Within ML-r²SCAN+U, the (001) K₇Cu₇O₁₂(O₂)₂ surface (space group Cmcm, orthorhombic) is found to have an ionisation energy of 4.78 eV.
Within ML-r²SCAN+rVV10, the (151) K₂Ba₃GaTa₃O₁₃ surface (space group Cmcm, orthorhombic) is found to have an ionisation energy of 4.76 eV.
Within ML-r²SCAN, the (211) surface of Zn2ThHfS2O12 (space group I41/a) is found to have an ionisation energy of 7.15 eV.
Within ML-r²SCAN+rVV10, the (001) surface of Cu4HfTe4 (space group P42/ncm) is found to have an ionisation energy of 4.89 eV.
the (001) SiS₂ surface (space group Cmce, orthorhombic) was studied in ML-r²SCAN+rVV10, where its ionisation energy equals 6.62 eV.
the (001) NbS₂Br₂ surface (space group C2/m, monoclinic) was studied in ML-r²SCAN+rVV10, where its ionisation energy equals 5.75 eV.
Within ML-r²SCAN, the (011) BeSi₃P₂ surface (space group I4̄m2, tetragonal) is found to have an ionisation energy of 5.13 eV.
Within ML-r²SCAN, the (201̄) GeSi₂Sb₃ surface (space group C2/m, monoclinic) is found to have an ionisation energy of 4.87 eV.
The (1-14) surface of SnGe9 (space group P-1) was studied in ML-r²SCAN+rVV10, where its ionisation energy equals 4.80 eV.
The (201) face of silver cadmium indium selenide (AgCdInSe₃) (space group Cm, monoclinic) was studied in ML-r²SCAN, where its ionisation energy equals 5.70 eV.
The (011) face of tantalum vanadium oxide (TaVO₅) (space group Pnma, orthorhombic) was studied in ML-r²SCAN, where its ionisation energy equals 8.58 eV.
Within ML-r²SCAN, the (010) Co₂As₂O₇ surface (space group P2₁/c, monoclinic) is found to have an ionisation energy of 6.37 eV.